Rough figures, taken from calculations and perturbed at random.

In this work, the lowest site segregation energy ΔE_seg for gold containing dissolved mercury at 650 kelvin at the approximate r2SCAN level is about -0.10 eV.
For tantalum containing dissolved beryllium at 650 kelvin, the approximate r2SCAN lowest site segregation energy ΔE_seg is about -2.7 eV.
Method: approximate r2SCAN; property: lowest site segregation energy ΔE_seg; structure: Rh in Ru at 900 K; value: about -0.3 eV.
Next is tungsten containing dissolved scandium at 550 kelvin, where approximate r2SCAN puts the lowest site segregation energy ΔE_seg at -0.98 eV.
Note on silver containing dissolved lithium at 500 kelvin: lowest site segregation energy ΔE_seg with approximate r2SCAN is -0.06 eV.
Method: approximate r2SCAN; property: lowest site segregation energy ΔE_seg; structure: copper containing dissolved potassium at 500 kelvin; value: about -1.7 eV.
If you need the lowest site segregation energy ΔE_seg for Zn in Ni at 700 K, approximate r2SCAN gives -0.4 eV.
Result for palladium containing dissolved thallium at 400 kelvin, approximate r2SCAN level, lowest site segregation energy ΔE_seg: about -0.47 eV.
Going by approximate r2SCAN, the lowest site segregation energy ΔE_seg for molybdenum containing dissolved copper at 400 kelvin should be -1.4 eV.
Q: What is the approximate r2SCAN lowest site segregation energy ΔE_seg for Co in Ru at 700 K? A: -0.4 eV.
